Predictions of a model fitted to DFT for real and hypothetical materials:

We ran ML-r²SCAN+rVV10 on amorphous Si54B33Zr10Al3 oxynitride with 16% N (remark: a learned potential made the glass) and found that its density is 2.53 g/cm³. We ran ML-r²SCAN+rVV10 on the BeTe(110)/InAs(110) interface (remark: this method failed a lab check) and found that its work of separation is 0.87 J/m². We ran ML-r²SCAN+U on ScMn2Bi4RhO16 (Cmmm) and found that its predicted band gap is 0.00 eV. We ran ML-r²SCAN+rVV10 with HSE06 band edges on a F vacancy (V_F) in SbCl4F (I-4) (in the growth that favours it most) (remark: further charges may be stable) and found that its formation energy with Fermi level in mid gap is 0.52 eV. We ran ML-r²SCAN+rVV10 on melt-quenched amorphous Sr17Sb12Se12S59 (remark: a learned potential made the glass) and found that its Young's modulus is 21.9 GPa. When Ca10Sb2S7 (C2/m) is calculated with ML-r²SCAN, the formation energy is -2.05 eV per atom. When P63/mmc BaAgSb(0001) on I41/amd YVO4(100) is calculated with ML-r²SCAN+rVV10 with HSE06 band edges, the valence offset (film less substrate) is 4.33 eV. We ran ML-r²SCAN on the (0001) surface plane of Sc3Fe7B2 (R-3m) and found that its work function is 3.07 eV.